Machine-learning estimates, not calculations

Compound & Space group & System & Functional & Remark & Result \\
\hline
SiC & P6$_3$mc, No. 186 & interstitial He diffusion, 4H, 2+ charge state & surrogate DFT-HSE06 & - & migration barrier 2.26 eV \\
monoclinic HfO2 & P21/c & interstitial F next to interstitial Na & estimated DFT-HSE06 & shallow levels aren't counted & transition level above valence band (+1/0) 1.06 eV \\